Estimates, from a fitted model

ML-estimated average volume per atom [Å³/atom]:
K$_2$CaSi$_3$Br$_{16}$ is 33.4
CrFeGe is 12.66
Ca2TaVSe6 is 22.9
NaSb6Br13 is 32.9
TlTaBr6 is 32.5
BaMnHO4 (space group Pnma) is 13.62
LiSi$_3$HO$_7$ is 11.18
Sr$_5$In$_6$Ni$_6$MoO$_{22}$ is 12.62